These calculated values have been blurred a little, so none is exact

Q: What does approximate HSE give for the Si(Hf)–Ta(Hf) center in monoclinic HfO2?
A: The pairing energy (Si(Hf)⁺¹ + Ta(Hf)⁺¹ → (Si(Hf)–Ta(Hf))⁺², positive if bound) is 0.13 eV.

Task: estimate the approximate HSE result for the Ca(Al)–Y(Al) center in alpha-Al2O3.
Answer: pairing energy (Ca(Al)⁰ + Y(Al)⁰ → (Ca(Al)–Y(Al))⁰, positive if bound) 0.39 eV